Estimates, from a fitted model

Moreover, Cr2TeO4 has an ML-estimated modulus of elasticity of 135 GPa.

Moreover, KB3As2H12 has an ML-estimated modulus of elasticity of 19.3 GPa.

Moreover, TiC0.83N0.17 has an ML-estimated modulus of elasticity of 477 GPa.

Moreover, CoV has an ML-estimated modulus of elasticity of 194 GPa.

Moreover, hexagonal CuCo6P4 (No. 187) has an ML-estimated modulus of elasticity of 205 GPa.

Moreover, PbZn2Se4 has an ML-estimated modulus of elasticity of 47.4 GPa.